Surrogate-model predictions

surrogate r2SCAN+rVV10 predicts that a film of Pt2Si3 (0001) on lutetium tantalate (010) (remark: this method failed a lab check: work of separation) has a work of separation of 1 J/m2. surrogate r2SCAN+rVV10 predicts that a film of platinum digermanide (110) on β-W (110) has a work of separation of 3.7 J/m2. surrogate r2SCAN+rVV10 gives a film of cubic tantalum nitride (100) on strontium germanate (10-1) (remark: this method failed a lab check: work of separation) a work of separation of 1.07 J/m2. surrogate r2SCAN+rVV10 predicts that P63/mmc Ti2AlN(0001) on Fm-3m Cu(100) has a work of separation of 4.52 J/m2.